Surrogate-model predictions

surrogate r²SCAN+rVV10 predicts that F-43m ScAuSn(110) on Fddd Ag2SO4(011) has a work of separation of 1.74 J/m².

surrogate r²SCAN+rVV10 gives the bcc K(110)/β-Mg2Si(110) interface (remark: this method failed a lab check: work of separation) a work of separation of 0.65 J/m².

surrogate r²SCAN+rVV10 gives the cubic PbSe(100)/rhombohedral KNdTe2(10-11) interface a work of separation of 0.37 J/m².

surrogate r²SCAN+rVV10 predicts that Fm-3m TiN(100) on P63/mmc CrSb(10-10) has a work of separation of 0.66 J/m².

surrogate r²SCAN+rVV10 gives the CsCl-type PrHg(100)/orthorhombic RuSb2(010) interface (remark: this method failed a lab check: work of separation) a work of separation of 2.42 J/m².

surrogate r²SCAN+rVV10 predicts that the hexagonal Ru(10-11)/orthorhombic NiGe(011) interface has a work of separation of 3.58 J/m².

surrogate r²SCAN+rVV10 gives P42/mnm TaO2(110) on I4/mmm Ba2HfS4(001) (remark: this method failed a lab check: work of separation) a work of separation of 1.07 J/m².

surrogate r²SCAN+rVV10 predicts that P63/m Ti3Se4(11-20) on P63/mmc NiSb(0001) has a work of separation of 1.56 J/m².

surrogate r²SCAN+rVV10 predicts that the orthorhombic BiTi8O7(010)/orthorhombic Sn2S3(001) interface (remark: this method failed a lab check: work of separation) has a work of separation of 0.86 J/m².

surrogate r²SCAN+rVV10 gives the cubic LuMg(110)/orthorhombic ZnGeN2(100) interface (remark: this method failed a lab check: work of separation) a work of separation of 3.25 J/m².

surrogate r²SCAN+rVV10 gives the L21 Co2MnGe(110)/cubic BAs(110) interface (remark: this method failed a lab check: work of separation) a work of separation of 2.49 J/m².

surrogate r²SCAN+rVV10 predicts that the monoclinic ScNbO4(010)/cubic BeSe(110) interface has a work of separation of 0.9 J/m².

surrogate r²SCAN+rVV10 predicts that Pm-3m ZrRu(111) on Pnma MoO3(100) (remark: this method failed a lab check: work of separation) has a work of separation of 4.02 J/m².

surrogate r²SCAN+rVV10 gives the orthorhombic YSi(111)/cubic Ge(111) interface (remark: this method failed a lab check: work of separation) a work of separation of 2.01 J/m².

surrogate r²SCAN+rVV10 predicts that the hexagonal V2AlC(0001)/cubic ZrB12(111) interface has a work of separation of 7.68 J/m².

surrogate r²SCAN+rVV10 predicts that the hexagonal Ti3Se4(10-10)/monoclinic TiS3(10-1) interface (remark: this method failed a lab check: work of separation) has a work of separation of 1.99 J/m².

surrogate r²SCAN+rVV10 predicts that the α-Ta(100)/tetragonal Dy2O2Te(103) interface (remark: this method failed a lab check: work of separation) has a work of separation of 2.12 J/m².

surrogate r²SCAN+rVV10 predicts that the cubic ScPt(110)/cubic PbSe(100) interface (remark: this method failed a lab check: work of separation) has a work of separation of 1.42 J/m².

surrogate r²SCAN+rVV10 predicts that a film of Cu3Au(111) on NiGe(011) (MnP type) (remark: this method has passed no lab check, and failed one on pairs that react) has a work of separation of 2.31 J/m².

surrogate r²SCAN+rVV10 predicts that the trigonal Nd2O2Se(0001)/orthorhombic Bi2O2S(021) interface has a work of separation of 0.79 J/m².

surrogate r²SCAN+rVV10 gives the tetragonal Hf2Si(101)/hexagonal C(0001) interface a work of separation of 0.96 J/m².

surrogate r²SCAN+rVV10 predicts that the fcc Pt(111)/anti-Ruddlesden-Popper Ca4P2O(001) interface (remark: this method failed a lab check: work of separation) has a work of separation of 2.15 J/m².

surrogate r²SCAN+rVV10 predicts that the D022 NbGa3(101)/cubic Cu3Au(100) interface has a work of separation of 3.16 J/m².

surrogate r²SCAN+rVV10 gives the orthorhombic Y3Ge5(001)/rock-salt TbAs(100) interface a work of separation of 1.19 J/m².

surrogate r²SCAN+rVV10 predicts that the D03 Fe3Si(111)/cubic RhSi(111) interface has a work of separation of 4.8 J/m².

surrogate r²SCAN+rVV10 predicts that a film of Ni(001) on GeO2(100) (rutile structure) (remark: this method failed a lab check: a work of adhesion's change between two substrates) has a work of separation of 1.56 J/m².

surrogate r²SCAN+rVV10 gives the cubic Ca(111)/orthorhombic BaPd(010) interface a work of separation of 0.85 J/m².

surrogate r²SCAN+rVV10 gives the trigonal MgI2(01-11)/α-SeO2(100) interface a work of separation of 0.3 J/m².

surrogate r²SCAN+rVV10 predicts that F-43m CdTe(110) on F-43m YNiSb(110) has a work of separation of 1.6 J/m².

surrogate r²SCAN+rVV10 gives the fluorite-type DyH2(111)/trigonal Te(10-10) interface (remark: this method failed a lab check: work of separation) a work of separation of 1.18 J/m².

surrogate r²SCAN+rVV10 gives the cubic NiAl(110)/fcc Au(111) interface a work of separation of 2.82 J/m².

surrogate r²SCAN+rVV10 gives the hexagonal Nb2GaC(0001)/pyrite-type PdAs2(111) interface a work of separation of 3.85 J/m².